Machine-learning estimates, not calculations

{"compound": "beta-Ga₂O₃", "system": "complex of a cobalt interstitial defect and a tin atom occupying a gallium lattice site", "method": "estimated HSE", "pairing energy (Sn_Ga⁺ + Coᵢ⁺ + 2 e⁻ ⇌ (Sn_Ga–Coᵢ)⁰, energy cost of separating the pair) [eV]": -0.43}
{"compound": "monoclinic HfO2", "space_group": "P21/c", "system": "Al on Hf's site next to Lu on Hf's site", "method": "ML-HSE", "pairing energy (Fermi level at the conduction band minimum, energy cost of separating the pair) [eV]": -0.01}
{"compound": "orthorhombic YF₃", "system": "nickel hopping between interstitial positions, 1+ charge state", "method": "ML-estimated HSE", "migration barrier [eV]": 1.21}
{"compound": "2H-MoS₂", "space_group": "P6₃/mmc", "system": "complex of a zirconium atom occupying a molybdenum lattice site and an oxygen atom occupying a sulfur lattice site", "method": "ML-HSE", "pairing energy (O_S⁰ + Zr_Mo²⁻ ⇌ (O_S–Zr_Mo)²⁻, energy cost of separating the pair) [eV]": 0.38}
{"compound": "hexagonal La2O3", "space_group": "P-3m1", "system": "C on O's site next to Ga on O's site", "method": "ML-HSE", "pairing energy (C_O⁴⁺ + Ga_O⁺ ⇌ (C_O–Ga_O)⁵⁺, energy cost of separating the pair) [eV]": 1.88}
{"compound": "monoclinic ZrO₂", "space_group": "P2₁/c", "system": "complex of a fluorine interstitial defect and an arsenic atom occupying a zirconium lattice site", "method": "ML-HSE", "pairing energy (Fermi level in the middle of the gap, energy cost of separating the pair) [eV]": 0.56}
{"compound": "4H-SiC", "space_group": "P63mc", "system": "Ag on C's site next to interstitial Cu", "method": "estimated HSE", "pairing energy (Fermi level at the valence band maximum, energy cost of separating the pair) [eV]": -0.02}
{"compound": "wurtzite AlN", "system": "chromium hopping between interstitial positions, 2+ charge state", "method": "ML-estimated HSE", "migration barrier [eV]": 2.36}
{"compound": "zincblende GaAs", "system": "complex of a silicon atom occupying an arsenic lattice site and a bromine atom occupying an arsenic lattice site", "method": "ML-HSE", "pairing energy (Fermi level in the middle of the gap, energy cost of separating the pair) [eV]": 0.55}
{"compound": "fluorite-type CoSi₂", "system": "diffusion of cobalt-site antimony via cobalt vacancies", "method": "ML-predicted r²SCAN", "migration barrier [eV]": 2.97}
{"compound": "alpha-quartz SiO₂", "space_group": "P3₂21", "system": "complex of an yttrium atom occupying a silicon lattice site and a nitrogen atom occupying an oxygen lattice site", "method": "surrogate HSE", "remark": "shallow levels aren't counted", "E(2+/3+) - E_VBM [eV]": 0.46}
{"compound": "In2O3", "space_group": "Ia-3", "system": "P migration by the vacancy mechanism, bixbyite, on O's site, paired with a vacancy of O, charge +3", "method": "ML-estimated r²SCAN", "migration barrier [eV]": 1.99}